Machine-learning estimates, not calculations

Q: What does estimated HSE06 hybrid DFT give for the Na-Nb pair (Na_Hf–Nb_Hf) in monoclinic hafnium(IV) oxide?
A: The pair binding energy (positive = bound) for (Na_Hf-Nb_Hf)× from Na_Hf′ + Nb_Hf• is 0.44 eV.

Q: What does estimated HSE06 hybrid DFT give for the C-vacancy pair (C_Zr–V_O) in monoclinic zirconium(IV) oxide (space group No. 14)?
A: The pair binding energy (positive = bound) for (C_Zr-V_O)′′′′ from C_Zr′′′′ + V_O× is 1.65 eV.